Estimates for ideal, clean interfaces

| formula | theory | remark | work of separation [J/m2] |
|---|---|---|---|
| α-Pt2Si (100)/tetragonal Ni2B (101) | ML-predicted r²SCAN+rVV10 | - | 3.75 |
| I4/mmm ZrH2(112) on Pm-3m PbTiO3(110) | ML-predicted r²SCAN+rVV10 | this method failed a lab check: work of separation | 2.36 |
| R3m NiS(02-21) on R-3m RbTmO2(10-14) | ML-predicted r²SCAN+rVV10 | this method failed a lab check: work of separation | 0.82 |
| fcc Pt (110)/hexagonal MoC (10-11) | ML-predicted r²SCAN+rVV10 | - | 4.68 |
| interface between Ni (111) and SrO (001) | ML-predicted r²SCAN+rVV10 | this method failed a lab check: a work of adhesion's change between two substrates | 1.13 |
| monoclinic Ir4Si5 (100)/orthorhombic SrGd2O4 (100) | ML-predicted r²SCAN+rVV10 | this method failed a lab check: work of separation | 1.52 |
| hexagonal MgB2 (10-10)/orthorhombic SrSi6N8 (010) | ML-predicted r²SCAN+rVV10 | this method failed a lab check: work of separation | 2.71 |
| trigonal Ni2In3 (10-10)/hexagonal Pt2Ge (10-10) | ML-predicted r²SCAN+rVV10 | - | 2.8 |
| P63/mmc V2AlC(0001) on Pbam Y4C5(010) | ML-predicted r²SCAN+rVV10 | - | 4.64 |
| tetragonal NbPd3 (001)/cubic Pd3Sn (100) | ML-predicted r²SCAN+rVV10 | - | 5.36 |
| orthorhombic Y3TaO7 (010)/orthorhombic BiVO4 (010) | ML-predicted r²SCAN+rVV10 | - | 1.28 |
| cubic PtP2 (100)/orthorhombic AgCuS (010) | ML-predicted r²SCAN+rVV10 | - | 1.56 |